Task: estimate the ML-r2SCAN with HSE06 band edges result for Ni3Si on top of InAlAs2(001) (remark: this method failed a lab check).
Answer: electron barrier 0.62 eV

Task: estimate the ML-r2SCAN with HSE06 band edges result for CaGe on top of 6H-SiC(0001) (remark: this method failed a lab check).
Answer: electron barrier 0.62 eV